These calculated values have been blurred a little, so none is exact.

For the lowest energy found at a separation of 4.87 Å relative to the nearest-neighbor pair (charge state +2) of Zr on Hf's site next to a vacancy of O in monoclinic HfO2 (P21/c), approximate r2SCAN meta-GGA yields 0.11 eV.
Approximate r2SCAN meta-GGA predicts the 3D migration barrier for silicon hopping between interstitial positions in CdTe (F4̄3m, No. 216, zinc-blende, neutral) to be 1.13 eV.
Going by approximate r²SCAN+rVV10, the unrelaxed W_sep for the ZrSiS/ML MoTe₂ contact should be about 0.06 J/m^2.
Result for Zr migration by the interstitial mechanism in SiC (P63mc, 4H, charge +4), approximate r2SCAN meta-GGA level, migration barrier within the (0 0 1) plane: about 1.78 eV.
The migration energy barrier along the [0 1 0] direction obtained with approximate r2SCAN meta-GGA for indium hopping between interstitial positions in Al₂O₃ (C2/m, No. 12, θ-phase, +3 charge state) (remark: The r2SCAN search in the smaller supercell gave a path whose top lies 0.5 eV above this path's highest saddle in that same cell; In r2SCAN a form with the displaced host atom further from the guest, or the host further rearranged, lies up to 0.5 eV below the lowest compact form; The r2SCAN search in 100 sites also met a path whose top is at only about 0.8 eV) is about 0.8 eV.
If approximate HSE06 hybrid DFT is used for Al in place of Ge or Si at the interface of Si0.75Ge0.25 on Si(110) (1.19×10¹⁴ per cm²) (remark: the alloy is an ordered stand-in), the resulting impurity segregation energy (interface minus bulk Si₀.₇₅Ge₀.₂₅) is about -0.01 eV.
In this work, the pairing energy for neutral defects (> 0 is attractive) for a tin substitutional on germanium complexed with a tin substitutional on germanium in zinc-blende SiGe (ordered mixed crystal) (remark: Sn_Ge–Sn_Ge(0) can rearrange into a lower defect; Sn_Ge(0) can rearrange into a lower defect) at the approximate HSE06 hybrid DFT level is 0.0 eV.
The predicted ΔE (interstitial in Si bulk minus main interface site) for an interstitial H atom at the Si₀.₅Ge₀.₅-on-Si(111) interface (1.95×10¹⁴ cm⁻²) (remark: the alloy is an ordered stand-in), using approximate HSE06 hybrid DFT, is about 0.0 eV.
Approximate r2SCAN meta-GGA | Cu migration by the interstitial mechanism in Al2O3 (R-3c, corundum, charge +2, unpaired electrons: 1) | 3D migration barrier | about 2.56 eV
Turning to an interstitial Na atom at the Si₀.₅Ge₀.₅-on-Si(001) interface (1.69×10¹⁴ cm⁻²) (remark: the alloy is an ordered stand-in), the approximate r2SCAN meta-GGA interfacial segregation energy (Si bulk reference) amounts to -0.19 eV.
In the approximate r2SCAN meta-GGA description of a vacancy on the oxygen sublattice complexed with an aluminum substitutional on zirconium in monoclinic ZrO₂, the lowest energy found at a separation of 4.91 Å relative to the nearest-neighbor pair (charge state +1) is 0.60 eV.
Result for N on O's site in InGaZnO4 (P2/m, an ordered alloy) (remark: N_O(+4) may not be converged), approximate HSE06 hybrid DFT level, metastable ε(+4/+3) − Ev: 1.61 eV.
With approximate HSE06 hybrid DFT, the pairing energy for neutral defects (> 0 is attractive) for Na on Zn's site next to a vacancy of Zn in zinc-blende ZnS (F-43m) (remark: the host may rearrange around Na_Zn–v_Zn(0); Na_Zn–v_Zn can rearrange into a lower defect) is about 1.5 eV.
This section concerns Be on Al's site next to Li on Al's site in wurtzite AlN (P63mc), whose pairing energy for Be_Al[-1] + Li_Al[-1] -> (Be_Al–Li_Al)[-2] (> 0 is attractive) in approximate r2SCAN meta-GGA is about 0.27 eV.
The approximate HSE06 hybrid DFT number for the impurity segregation energy (interface minus bulk AlN) of indium substituted for aluminum or gallium at the interface between AlN and the GaN(0001) substrate (2.85×10¹⁴ cm⁻²) is -0.01 eV.
